ML estimates

ML-r2SCAN+rVV10 gives V-ended V3Si(111) with a Sr(111) overlayer (remark: this method failed a lab check) a work of separation of 1.86 J/m².
ML-r2SCAN+rVV10 gives Hf-ended SrHfO3(101) with a Sn(100) overlayer (remark: this method failed a lab check) a work of separation of 0.74 J/m².
ML-r2SCAN+rVV10 predicts that Ga(010) on N-ended Ta2N(11−21) (ε-Fe2N structure) (remark: this method failed a lab check) has a work of separation of 1.77 J/m².
ML-r2SCAN+rVV10 gives IrSi(011) with a Pb(001) overlayer (remark: this method failed a lab check) a work of separation of 1.49 J/m².
ML-r2SCAN+rVV10 predicts that Ca-ended CaSnO3(010) with a Rh(001) overlayer (remark: this method failed a lab check) has a work of separation of 1.33 J/m².
ML-r2SCAN+rVV10 predicts that TaN-ended Ta2N(11−21) with a Rh(111) overlayer (remark: this method failed a lab check) has a work of separation of 5.09 J/m².
ML-r2SCAN+rVV10 gives AlF3(01−12) with an AgMg(110) overlayer (remark: this method failed a lab check) a work of separation of 0.69 J/m².
ML-r2SCAN+rVV10 predicts that Au(001) on Ti-ended Ti2AlC(0001) (211 MAX structure) (remark: this method failed a lab check) has a work of separation of 4.57 J/m².